Estimates from a network trained on simulations for real and hypothetical materials (not first-principles results).

Task: estimate the ML-DFT (r2SCAN) result for Pb2CoNbO6 [Fm-3m].
Answer: electronic permittivity by r2SCAN 8.0

Q: What does ML-DFT (r2SCAN) give for KMg4P3 [R-3m]?
A: The electronic permittivity by r2SCAN is 6.20.

Q: What does ML-DFT (r2SCAN) give for K2VTe3O12 [C2/c]?
A: The electronic permittivity is 4.05.

Q: What does ML-HSE06, on the structure from r²SCAN+rVV10 give for KGeICl2 [P21/m]?
A: The electronic permittivity in HSE06 is 3.78.

Q: What does ML-hybrid DFT (HSE06) give for CaZn2(NO4)2 [P21/c]?
A: The electronic permittivity is 2.58.

Task: estimate the ML-DFT (r2SCAN) result for Sc3O3(AsO4) [R3m].
Answer: electronic permittivity 3.67

Q: What does ML-r²SCAN and HSE06 give for ZnTa2O6 [P-3]?
A: The electronic permittivity is 4.50.

Q: What does ML-DFT (r2SCAN) give for CaZn8Se10 [I-4]?
A: The electronic permittivity by r2SCAN is 6.43.

Q: What does ML-hybrid DFT (HSE06) give for Cs2TlVCl6 [Cmce]?
A: The electronic permittivity is 3.15.

Task: estimate the ML-hybrid DFT (HSE06) result for Ca2Y2Se5 [P-3m1].
Answer: electronic permittivity 5.48

Task: estimate the ML-DFT (r2SCAN) result for Gd3In5O12 [Ia-3d].
Answer: electronic permittivity 4.28

Task: estimate the ML-HSE06, on the structure from r²SCAN+rVV10 result for Cs4PoSe [P4/mmm].
Answer: electronic permittivity in HSE06 3.53

Q: What does ML-r²SCAN+U and HSE06 give for Ba2CoNbO6 [Fm-3m]?
A: The electronic permittivity is 5.44.

Task: estimate the ML-DFT (r2SCAN) result for SrSbSe2S3F25 [Pmn21].
Answer: electronic permittivity by r2SCAN 2.12

Q: What does ML-hybrid DFT (HSE06) give for CuPS4 [P-1]?
A: The electronic permittivity is 5.61.

Task: estimate the ML-hybrid DFT (HSE06) result for Na8Li4Mg3W3O18 [P1].
Answer: electronic permittivity 3.11

Task: estimate the ML-DFT (r2SCAN) result for AgInP2O7 [P21/c].
Answer: electronic permittivity 2.91

Q: What does ML-DFT (r2SCAN) give for RaMg13Se2S14 [P-31m]?
A: The electronic permittivity by r2SCAN is 5.05.

Task: estimate the ML-hybrid DFT (HSE06) result for CaB2S4 [Pbcn].
Answer: electronic permittivity 4.43

Task: estimate the ML-r²SCAN and HSE06 result for Sr2Ni3F10 [C2/m].
Answer: electronic permittivity 2.30

Task: estimate the ML-r²SCAN+rVV10 and PBEsol+U result for CsAgHfS3 [P21/m].
Answer: electronic permittivity 6.27

Task: estimate the ML-hybrid DFT (HSE06) result for Ba4RhTaO8 [Cmmm].
Answer: electronic permittivity 4.48

Q: What does ML-DFT (r2SCAN) give for ReIrSiP7 [P1]?
A: The electronic permittivity by r2SCAN is 16.1.

Task: estimate the ML-hybrid DFT (HSE06) result for La8Ga2Ti2O19 [Pm].
Answer: electronic permittivity 3.94

Task: estimate the ML-hybrid DFT (HSE06) result for SiPO3F [P21/c].
Answer: electronic permittivity 2.29

Q: What does ML-DFT (r2SCAN) give for KBiP4O12 [P21/c]?
A: The electronic permittivity by r2SCAN is 2.77.

Q: What does ML-hybrid DFT (HSE06) give for Ni5O8 [P4332]?
A: The electronic permittivity is 7.48.

Q: What does ML-DFT (r2SCAN) give for Bi2GeO4(SeO3)2 [C2/c]?
A: The electronic permittivity by r2SCAN is 4.21.

Task: estimate the ML-hybrid DFT (HSE06) result for Cr2O3(PO4) [P21].
Answer: electronic permittivity 3.98

Task: estimate the ML-DFT (r2SCAN) result for RbBiO [C2/m].
Answer: electronic permittivity 5.40

Task: estimate the ML-hybrid DFT (HSE06) result for CdAlSbSe [R3m].
Answer: electronic permittivity 7.84

Q: What does ML-hybrid DFT (HSE06) give for RbBaNaTeS8 [I-42d]?
A: The electronic permittivity is 4.61.